Estimates, from a fitted model

# ML-estimated refractive index n; ML-estimated fundamental gap [eV]; ML-estimated thermal conductivity [W/(m K)]
Ag9Sb3W2S13, 2.84 1.88 0.350
RbHfPS5 (Pna21), 2.22 2.55 1.02
CaSnS3, 2.62 1.77 1.25
CGe2, 3.22 1.58 70
As1.8Cu1.28O8V0.2Zn1.69, 1.86 2.89 2.97
RbYbBr4, 1.70 3.20 0.77
Na3PPdPtO7, 1.92 1.85 2.73
ZnGe2O5, 1.88 4.39 5.7